Values estimated by a neural network for real and hypothetical materials (not first-principles results):

compound & functional & remark & Schottky barrier to the conduction band [eV] \\
\hline
silicon(110) contacted by AuZn & ML-r²SCAN with HSE06 band edges & this method failed a lab check & 0.75 \\
InGaP$_2$(001) contacted by AuPb$_2$ & ML-r²SCAN with HSE06 band edges & this method failed a lab check & 1.06 \\
germanium(110) contacted by molybdenum monoboride & ML-r²SCAN with HSE06 band edges & this method failed a lab check & 0.49 \\
AlGaN$_2$(10$\bar{1}$0) contacted by Pt$_2$Ge & ML-r²SCAN with HSE06 band edges & this method failed a lab check & 1.92 \\
SiGe(110) contacted by Ti$_2$Ga$_3$ & ML-r²SCAN with HSE06 band edges & this method failed a lab check & 0.56 \\
Ga$_2$AsSb(110) contacted by Nb$_3$Au & ML-r²SCAN with HSE06 band edges & this method failed a lab check & 0.10 \\
SiGe(001) contacted by pentavanadium trisilicide & ML-r²SCAN with HSE06 band edges & this method failed a lab check & 0.68 \\
SiGe(110) contacted by Ca$_5$Au$_2$ & ML-r²SCAN with HSE06 band edges & this method failed a lab check & 0.67 \\
aluminum arsenide (001) contacted by Nb$_6$C$_5$ & ML-r²SCAN with HSE06 band edges & this method failed a lab check & 0.68 \\
aluminum nitride (10$\bar{1}$0) contacted by samarium & ML-r²SCAN with HSE06 band edges & this method failed a lab check; 4f levels left out & 2.30 \\
diamond(001) contacted by YGa$_2$ & ML-r²SCAN with HSE06 band edges & this method failed a lab check & 4.21 \\
Pd5In3 on β-Ga2O3(100) & ML-r²SCAN with HSE06 band edges & this method failed a lab check & 0.49 \\
Ti2AlC on ZnO(0001) & ML-r²SCAN with HSE06 band edges & this method failed a lab check & -0.58 \\
silicon(111) contacted by CaAu$_5$ & ML-r²SCAN with HSE06 band edges & this method failed a lab check & 0.61 \\
InAlAs$_2$(001) contacted by Ti$_3$Sb & ML-r²SCAN with HSE06 band edges & this method failed a lab check & 0.48 \\
O-terminated diamond(111) contacted by Ta$_2$Co & ML-r²SCAN with HSE06 band edges & this method failed a lab check & 3.12 \\
β-Ga$_2$O$_3$($\bar{2}$01) contacted by yttrium dicarbide & ML-r²SCAN with HSE06 band edges & this method failed a lab check & -0.20 \\
H-terminated diamond(001) contacted by chromium monoboride & ML-r²SCAN with HSE06 band edges & this method failed a lab check & 4.91 \\
O-terminated diamond(001) contacted by HfZn$_2$ & ML-r²SCAN with HSE06 band edges & this method failed a lab check & 3.09 \\
H-terminated diamond(111) contacted by hafnium disilicide & ML-r²SCAN with HSE06 band edges & this method failed a lab check & 4.58 \\
AlGaN$_2$(10$\bar{1}$0) contacted by ScCu$_2$Ga & ML-r²SCAN with HSE06 band edges & this method failed a lab check & 1.68 \\
gallium antimonide (001) contacted by ScPd & ML-r²SCAN with HSE06 band edges & this method failed a lab check & 0.18 \\
3C-SiC(110) contacted by Sc$_3$CoC$_4$ & ML-r²SCAN with HSE06 band edges & this method failed a lab check & 0.48 \\
β-Ga$_2$O$_3$($\bar{2}$01) contacted by Sc$_3$RuC$_4$ & ML-r²SCAN with HSE06 band edges & this method failed a lab check & -0.36 \\